According to ML-r2SCAN, the sodium thallium indium fluoride Na2TlInF6 (R3) (at 300 K) has a κL (isotopically pure) of 0.91 W/m·K.

At the ML-r2SCAN+rVV10 with HSE06 band edges level, a Hf2Si(101) contact on Ba3MgNb2O9(01-11) (remark: this method failed a lab check) shows an n-type Schottky barrier of 0.39 eV.

According to ML-r2SCAN+rVV10, Ga9Sb7Se9 (R3) has an electron effective mass m* of 0.28 mₑ.

According to ML-r2SCAN, the barium nickel telluride Ba2NiTe (Pmc2_1) has an incompressibility of 29.5 GPa.